Properties predicted by machine learning.

Calculations on hexagonal Ge7Ni12Rh2 (No. 174) with ML-r2SCAN yield an optical reflectivity R at 650 nm of 54.7 %.